# Learned estimates of DFT results for real and hypothetical materials (not first-principles results)

With ML-r²SCAN+rVV10, we obtain for Tl$_2$SnNpS$_4$ (space group P2/m) a hole effective mass m$_p$* of 0.46 m0.
With ML-r2SCAN, we obtain for Pd$_3$Tl (space group Pmm2) a plasma frequency ω$_p$ of 4.35 eV.
Calculations on a film of Cd$_3$Rh on a-HfO$_2$ with ML-r2SCAN (remark: a learned potential made the glass; this method failed a lab check) yield a Φ$_m$,eff of 3.84 eV.
With ML-r²SCAN with HSE06 band edges, we obtain for Tb on Sn's site in Na2SnSe2 (space group Cmc21) (in the growth that favours it most) (remark: further charges may be stable) a formation energy with the Fermi level at midgap of 1.20 eV.
With ML-r²SCAN+rVV10, we obtain for hexagonal ZnO (10-10) on cubic ZrB$_{12}$ (111) (remark: this method failed a lab check) a work of separation W$_{sep}$ of 2.64 J m⁻².
With ML-r²SCAN with HSE06 band edges, we obtain for the H interstitial in gallium(III) sulfide (space group Cc) (growth conditions most conducive to defect formation) (remark: further charges may be stable) a formation energy with the Fermi level at midgap of 1.15 eV.
With ML-r²SCAN+rVV10 with HSE06 band edges, we obtain for Rh(001) on LaAlO3(11−20) (rhombohedral perovskite structure) a barrier height Φ$_{Bn}$ of 2.04 eV.
Calculations on C$_{14}$H$_{10}$N$_4$O$_6$S (space group P-1) with ML-r²SCAN+rVV10 yield a hole effective mass m$_p$* of 8.2 m0.